Pnma Ru2Si(010) on Fmmm Cs2P3(001) by ML-r²SCAN+rVV10 with HSE06 band edges (remark: this method failed a lab check) → barrier height Φ_Bn 1.3 eV
Si₀.₉₆₈₇₅Sn₀.₀₃₁₂₅/Si₀.₀₉₃₇₅Ge₀.₉₀₆₂₅ heterojunction on Si(110) by ML-HSE06 + SOC (remark: this method failed a lab check) → ΔE_c (second layer relative to the first layer) 0.2 eV
Sb₃Ti gate electrode on a-HfO₂ by ML-r²SCAN (remark: a learned potential made the glass) → unrelaxed W_sep 0.8 J m⁻²
rhombohedral Ba1 Ca4 Hg1 Pb1 Se8 Zn1 in R3m, rhombohedral by ML-HSE → estimated bandgap 1.7 eV
MgZn2TeSe2O12 in P21/m by ML-r²SCAN → effective mass (holes) 4 m_e
monoclinic Al1 Cd1 P3 Si1 in Cm, monoclinic by ML-LAK → estimated bandgap 1.6 eV
monoclinic Ba1 Ca2 Mo1 O6 in P2₁/c, monoclinic, (0 1 0) face by ML-r²SCAN → surface formation energy 0.8 J m⁻²
Ga in Cu at 650 K by ML-r²SCAN → free energy of solute segregation to grain boundaries -0.2 eV
film of Hf₃Ge₂ on InAlAs₂(110) by ML-r²SCAN with HSE06 band edges (remark: this method failed a lab check) → barrier height Φ_Bn 0.5 eV
monoclinic Mg1 O6 V2 in C2/m, monoclinic, substitutional Sc impurity at the Mg site by an ML model of the study of a defect (r²SCAN, against HSE06's band edges) (remark: further charges may be stable) → E_f(defect) at E_F = (E_V + E_C)/2 for the most favorable chemical potentials -0.2 eV
Pm3̄m HoTl(110)/R3̄m BaGeF₆(112̄0) stack by ML-r²SCAN+rVV10 with HSE06 band edges (remark: this method failed a lab check; 4f levels left out) → barrier height Φ_Bn 1.0 eV
MgBeSn2P4 in I-4, V on Mg's site by ML-r²SCAN with HSE06 band edges (remark: further charges may be stable) → ε(1+/0) − E_v 1.1 eV